{"compound": "O3SSi2", "space_group": "#4", "method": "ML-r²SCAN+rVV10, quasi-harmonic to first order", "average linear CTE at room temperature (r2SCAN) [ppm/°C]": 9.4}
{"compound": "β-Al0.75In0.25GaO3–β-Al0.75In0.5Ga0.75O3 heterointerface, strained to β-Ga2O3 (010)", "method": "an ML model of a dielectric-dependent hybrid+SOC", "remark": "this method failed a lab check", "CBM of β-Al0.75In0.5Ga0.75O3 relative to β-Al0.75In0.25GaO3 [eV]": -0.56}
{"compound": "KO9P3Sn", "space_group": "#188", "system": "K vacancy migration, ion charge: 1, path: the easiest", "method": "ML-r²SCAN on a learned potential's paths", "diffusion energy barrier [eV]": 0.95}
{"compound": "CaO6Ta2", "space_group": "#62", "system": "calcium–tantalum anti-site defect pair, charge: 0", "method": "ML-DFT-r2SCAN", "swap energy ΔE_swap for two nearby atoms [eV]": 4.01}
{"compound": "N5SiW3", "space_group": "#189", "method": "ML-DFT-PBEsol", "modulus of elasticity in shear [GPa]": 135}
{"compound": "N31PSc32", "space_group": "#44", "method": "ML-HSE06+D3", "predicted bandgap [eV]": 0.75}
{"compound": "glassy Zr0.65Si0.27Nb0.04Hf0.04O2.02", "method": "ML-r²SCAN+rVV10", "remark": "a learned potential made the glass", "Young's modulus (Y) [GPa]": 112}
{"compound": "BaSc2(TeO3)4", "space_group": "P-1", "system": "Ba migration by the vacancy mechanism, charge: 2, path: the easiest", "method": "ML-r²SCAN on a learned potential's paths", "diffusion energy barrier [eV]": 1.14}
{"compound": "glassy Ge0.54As0.27S0.19", "method": "ML-r²SCAN with HSE06's shift", "remark": "a learned potential made the glass; this method failed a lab check", "predicted optical band gap (Tauc) [eV]": 0.49}
{"compound": "glassy Si0.4Al0.3La0.2Ta0.1O1.8", "method": "ML-DFT-r2SCAN", "remark": "a learned potential made the glass", "energy of formation [eV/atom]": -3.16}
{"compound": "Ni2PuTe3", "space_group": "#11", "method": "ML-DFT-HSE06", "predicted bandgap [eV]": 0.00}
{"compound": "ScAl3CrN5", "space_group": "R-3m", "method": "ML-DFT-r2SCAN", "remark": "without LO-TO splitting", "highest-frequency Γ mode without LO–TO splitting [cm-1]": 790}
{"compound": "K2O13Ti6", "space_group": "#12", "method": "ML-DFT-r2SCAN", "predicted bandgap [eV]": 3.30}
{"compound": "NaH2AsO4", "space_group": "Pna21", "method": "ML-DFT-r2SCAN", "remark": "without LO-TO splitting", "highest-frequency Γ mode without LO–TO splitting [cm-1]": 3022}
{"compound": "NNaO3", "space_group": "#161", "method": "ML-DFT-r2SCAN", "modulus of elasticity in shear [GPa]": 11.1}
{"compound": "a-Lu2Zr2O7 gate dielectric on GaN", "method": "ML-r²SCAN with hybrid band edges", "remark": "a learned potential made the glass; this method failed a lab check", "CBM of Lu2Zr2O7 relative to GaN [eV]": 1.51}